{"formula": "Si3Pd35Pt2", "sg": "No. 123", "xc": "ML-r2SCAN", "electron-phonon resistivity at 300 K [μΩ-cm]": 24.3}